About these data: all values are estimated by a machine-learned model of the named method and are neither calculated nor measured. Some random noise has been added.

The table lists the surrogate HSE binding energy Eb (neutral defects, isolated defects minus complex) for a Li-for-Ti substitution paired with an As-for-O substitution in rutile (TiO2) as about 5.0 eV.
The surrogate HSE data give the association energy (neutral defects, positive means attraction) for the Al–Cr complex (Al$_\text{Ca}$–Cr$_\text{Ca}$) in cubic CaF$_2$ as about 1.52 eV.
For a complex of a Zn vacancy defect and F in an interstitial position in zinc-blende ZnS (F4̄3m, #216), the pairing energy for neutral pair from neutral constituents (energy released on pairing) expected from surrogate HSE is about 2.5 eV.
This section concerns the sodium-chlorine pair (Naᵢ–Clᵢ) in ZnSe, whose Eb for neutral pair from neutral constituents (positive = bound) in surrogate HSE is about 2.4 eV.
Checked the surrogate HSE binding energy for neutral defects (energy cost of separating the pair) for a vacancy of Te next to Sc on Cd's site in zinc-blende CdTe (F-43m) and got 0.33 eV.
Question: For a complex of a Na-for-Zr substitution and a B-for-Hf substitution (Na_{Zr}–B_{Hf}) in ordered Hf0.5Zr0.5O2 (Pc, alloy in an ordered configuration), what is the pairing energy (neutral pair from neutral constituents, energy released on pairing) in surrogate HSE? Answer: 0.1 eV.
Surrogate HSE puts the binding energy (positive if they attract) (between neutral defects) for an interstitial Au atom adjacent to Mg at the Cu position in cuprite (Cu₂O) at 2.0 eV.
The surrogate HSE prediction for the binding energy Eb for neutral pair from neutral constituents (energy cost of separating the pair) of the Niᵢ–Ge(Ca) complex in calcium fluoride (Fm-3m) is 2.5 eV.
Within the surrogate HSE approximation, the Eb for neutral pair from neutral constituents (energy released on pairing) for As on P's site next to interstitial Au in zinc-blende InP (F-43m) takes the value 0.2 eV.
If surrogate HSE is used for $\mathrm{Sb_{O}}$–$\mathrm{Na_{i}}$ in fluorite ceric oxide, the resulting E$_{bind}$ (isolated defects minus complex) for neutral pair from neutral constituents is 2.26 eV.
Method: surrogate HSE; property: binding energy (positive if they attract) (between neutral defects); structure: the Mg–Mn complex (Mg_La–Mn_Al) in rhombohedral LaAlO₃ (R3̄c); value: 0.9 eV.
Evaluating the pairing energy (neutral defects, energy cost of separating the pair) for a nearest-neighbor Taᵢ–V_C pair in zincblende SiC with surrogate HSE gives 4.0 eV.
Going by surrogate HSE, the pairing energy for neutral defects (positive = bound) for a complex of tellurium incorporated on the oxygen sublattice and cobalt incorporated on the gallium sublattice in IGZO (P2/m, compositionally ordered alloy) should be about 1.3 eV.
Using surrogate HSE, we find that the binding energy (positive if they attract) (between neutral defects) for P on O's site next to interstitial vanadium in alpha-quartz GeO2 (P3121) is 3.4 eV.
